Estimates, from a fitted model

Columns: ML-estimated band gap [eV]; ML-estimated characteristic Debye temperature [K]; ML-estimated bulk modulus [GPa]; ML-estimated melting point [K]
LaNb0.75O6Sr2Ta0.25 is 4.0, 400, 120, 2382
CrAsS4 is 1.2, 270, 25, 936
Fe2HfS8SnTl4 is 1.2, 190, 36, 1122
Mg4Sb2O9 is 4.5, 600, 150, 2128
BaAg2SnO4 is 2.1, 240, 76, 1326
Se0.04Ge0.96Te [R3m] is 0.67, 210, 36, 855
Fe6MnO8 is 1.3, 470, 170, 1633
LaSeBr is 2.9, 200, 45, 1474
Cu1.74Li0.06S is 1.9, 270, 80, 1219
Sr2Ni0.61Zn0.39TeO6 is 3.8, 390, 140, 1792
Ag2SrSiS3.6Se0.4 is 2.2, 230, 53, 1235
ZnReTeO2 is 0.37, 270, 90, 1445
Fe3AuBr12 is 1.6, 130, 13, 492
Ni2Sn3S8 [C2/c, no. 15] is 1.0, 280, 49, 1087
CsBaSm5O9 is 4.6, 330, 100, 2279
Cs3Sb1.8Bi0.2Br9 is 2.5, 130, 13, 944
Fe1.9Hg0.1TeSe [P4/nmm, no. 129] is 0.52, 180, 31, 1194
GdCuS3 is 1.2, 280, 70, 1319
Nd2ScNbS7 is 1.3, 310, 77, 1696
Cu3Mn(SO3)2O2Br is 3.4, 300, 54, 922
Lu0.08Yb0.92NbO4 is 4.8, 440, 170, 2206
Bi4GeO8 is 3.0, 260, 76, 1210
CaScCuS3 is 2.2, 350, 69, 1533
RbAu(ClO3)4 [P1, no. 1] is 3.2, 190, 15, 411